{"formula": "hexagonal Ti₃NiIr₂Al₃", "sg": "P-62m, No. 189", "xc": "ML-DFT-r2SCAN", "ρλ figure of merit along the worst transport axis [×10⁻¹⁶ Ω m²]": 147}
{"formula": "cubic Zr₂Co₂₁Si₆", "sg": "Fm-3m, No. 225", "xc": "ML-DFT-r2SCAN", "largest local moment [Bohr magnetons]": 1.89}
{"formula": "MnCr2NiTe2O12", "sg": "C2", "xc": "ML-DFT-r2SCAN", "elastic constant C13 [GPa]": 106}
{"formula": "monoclinic Hg₂CdSe₃", "sg": "Cc, No. 9", "case": "missing Se atom, in the growth that favours it most", "xc": "ML-r2SCAN+rVV10 with HSE06 band edges", "remark": "further charges may be stable", "E_f(q = +2, EF = E_VBM) [eV]": 0.22}